ML-r²SCAN gives Li8 P4 Sn1 in Fd-3m (at a temperature of 300 K) an isotopically pure lattice thermal conductivity of 2.83 W/(m K).

ML-r²SCAN predicts that Be1 Na2 S2 in I4/mmm (temperature: 300) has a mean lattice thermal conductivity with one isotope of each element at 300 K by the Boltzmann equation in r2SCAN of 2.71 W/(m K).